All results below come from a machine-learned surrogate that estimates what the named method would give; none is a calculation or measurement. Some random noise has been added.

Estimated binding energy (positive if they attract) (between neutral defects) for Co on Si's site next to interstitial H in zinc-blende SiGe (F-43m, an ordered alloy) (surrogate HSE06): 2.1 eV.
In the case of Ba(110) on LaB6(111) with C at 0.38 monolayer coverage between them (remark: this method has passed no lab check, and failed one on pairs that react), the relaxed film-substrate work of separation from surrogate r2SCAN+rVV10 is about 1.4 J/m^2.
For the Re_B-Auᵢ associate in zinc blende boron arsenide, the binding energy (positive if they attract) (between neutral defects) expected from surrogate HSE06 is 2.8 eV.
For the binding energy (positive if they attract) (between neutral defects) of Al on Si's site next to In on Si's site in diamond cubic Si (Fd-3m), surrogate HSE06 yields 0.41 eV.
Turning to Ta at an interstitial site placed at the Ti2Cu3-on-Ge(001) interface (remark: an idealized interface), the surrogate r2SCAN interface segregation energy (referenced to the dopant inside the semiconductor, negative if the best interface site attracts it) amounts to -3.6 eV.
For the complex formed when an interstitial Mn atom joins a vacancy decorated with three Be on adjacent substitutional sites in Si (remark: all defects neutral), we find the surrogate HSE06 incremental interstitial binding energy to be about 2.2 eV.
The predicted relaxed separation work (lower of the values for leaving the impurity on the film or on the substrate) for Ca(001) deposited over 4.8e14 S atoms per square centimetre on B-terminated ZrB2(0001) (remark: not checked against measurements), using surrogate r2SCAN, is 2.6 J/m^2.
The value we adopt for the surrogate HSE06 interstitial-to-cluster binding energy of diamond-cubic Ge containing O at an interstitial site attached to a cluster of four Sb substituted next to a vacancy (remark: all defects neutral) is 0.8 eV.
If surrogate HSE06 is used for a complex of germanium on a lattice site and sodium on a lattice site in silicon (Si), the resulting binding energy for neutral pair from neutral constituents (> 0 is attractive) is 0.5 eV.
The entry for the As_In–S_O center in cubic In2O3 records the surrogate HSE06 binding energy Eb (energy released on pairing) for neutral pair from neutral constituents as about 0.09 eV.
Within the surrogate r2SCAN+rVV10 approximation, the relaxed adhesion energy (work per area to split the interface, minimized over which surface keeps the impurity) for Ti-terminated Ti2AlC(0001) covered first with Mn at 8.9 atoms per nm² and then with Zn(0001) (remark: this method has passed no lab check, and failed one on pairs that react) takes the value about 3.8 J/m^2.
If you need the relaxed work of separation (impurity left on the energetically preferred surface) for a film of Cu(111) on Sr-terminated SrZrO3(101) with 1.3e15 F atoms per square centimetre at the interface (remark: not checked against measurements), surrogate r2SCAN gives 1.3 J/m^2.
The surrogate r2SCAN functional places the segregation energy (minimum dopant energy over interface sites minus its energy within the semiconductor) for one As atom in place of a host Ge atom at the interface of Ge(001) with an overlayer of La (fcc) (remark: an idealized interface) at -2.78 eV.
The surrogate HSE06 data give the E_b (neutral pair from neutral constituents, energy released on pairing) for Ni_{Ge}-Cu_{Ge} in zinc-blende Si0.5Ge0.5 (F-43m, alloy in an ordered configuration) as 0.3 eV.
The value we adopt for the surrogate r2SCAN dopant segregation energy (best interface site relative to the semiconductor interior, negative if the interface is preferred) of Se on a host lattice site at the boundary between Si(111) and a film of Ta2AlC (remark: an idealized interface) is -2.5 eV.
Note on platinum substituting for boron adjacent to interstitial scandium in zinc-blende BAs: pair binding energy for neutral pair from neutral constituents (> 0 is attractive) with surrogate HSE06 is about 0.72 eV.
Our surrogate HSE06 estimate of the binding energy (positive if they attract) (between neutral defects) for an indium-for-zirconium substitution next to a carbon-for-oxygen substitution in ZrSiO4 (I41/amd) is 1.5 eV.
